Task: estimate the ML-DFT (r2SCAN) result for Fe10Al6B in #162.
Answer: ω_p 3.34 eV

Q: What does ML-DFT (r2SCAN) give for La2ZnN in #194?
A: The ω_p is 2.91 eV.

Q: What does ML-hybrid DFT (HSE06) give for CoNi2Sn2S2 in #12?
A: The estimated electronic band gap is 0.00 eV.

Q: What does ML-DFT (r2SCAN) give for Y3Se4 in #139?
A: The incompressibility is 65 GPa.